Machine-learning estimates, not calculations

surrogate r2SCAN+rVV10 predicts that AgGaTe2(103) on cubic GaN(110) has an ideal work of separation of 0.78 J m⁻².